{"formula": "CdAg₂GeTeSe₃", "sg": "Cm", "xc": "ML-r2SCAN+rVV10", "hole mass [m_e]": 0.6}
{"formula": "BaCu2O4", "sg": "P4/mbm", "xc": "ML-r2SCAN+U", "bulk modulus [GPa]": 62}
{"formula": "LaPt₅ on a GaN(0001̄) substrate", "xc": "ML-r2SCAN with HSE06 band edges", "remark": "this method failed a lab check", "electron barrier [eV]": 2.1}
{"formula": "In32BiP31", "sg": "P-43m", "xc": "ML-r2SCAN", "bulk modulus [GPa]": 66}
{"formula": "MnAlF₅", "sg": "C2/c", "xc": "ML-r2SCAN+U", "formation energy [eV per atom]": -3.5}
{"formula": "Na₂ZrSe₂O₆F₂", "sg": "Cmce", "case": "Nb incorporated on the Zr sublattice (NbZr)", "xc": "ML-HSE06", "remark": "further charges may be stable", "transition level above valence band (0/-1) [eV]": 4.3}
{"formula": "Cr₂Sc₂SrO₁₂", "sg": "P6₃/mmc", "xc": "ML-r2SCAN", "bulk modulus [GPa]": 63}
{"formula": "KTiS2", "sg": "P63/mmc", "case": "at 300 K", "xc": "ML-r2SCAN", "isotopically pure lattice thermal conductivity [W/(m K)]": 5}
{"formula": "ThHfMo2C4", "sg": "R3m", "case": "(01-18) surface", "xc": "an ML model of the study of adsorption in HSE06+D4 (starting from r2SCAN+rVV10's structures)", "adsorption energy of CO by HSE06+D4 [eV]": -2.3}
{"formula": "La5Si3 on ZnTe(001)", "xc": "ML-r2SCAN with HSE06 band edges", "remark": "this method failed a lab check", "electron barrier [eV]": 0.6}
{"formula": "OsC₃O₃F₂", "sg": "P3₁", "case": "300 K", "xc": "ML-r2SCAN", "isotopically pure lattice thermal conductivity [W/(m K)]": 1.1}
{"formula": "a-Ca₀.₅₂Si₀.₄₈O₁.₄₈", "xc": "ML-r2SCAN+rVV10", "remark": "a learned potential made the glass", "density [g/cm³]": 2.8}
{"formula": "ZnMg₂O₃", "sg": "C2/c", "xc": "ML-r2SCAN", "shear modulus [GPa]": 106}
{"formula": "ZnMg₂Se₂S", "sg": "Cmc2₁", "case": "Ni incorporated on the Mg sublattice (NiMg)", "xc": "ML-HSE06", "remark": "further charges may be stable", "transition level above valence band (0/-1) [eV]": 2.5}
{"formula": "GaSe", "sg": "R3m", "case": "I incorporated on the Se sublattice (ISe), at the allowed chemical potentials that minimize its formation energy", "xc": "ML-r2SCAN+rVV10 with HSE06 band edges", "remark": "further charges may be stable", "formation energy with Fermi level in mid gap [eV]": 1.4}
{"formula": "CuAgAu", "sg": "C2/m", "xc": "ML-r2SCAN", "shear modulus [GPa]": 31}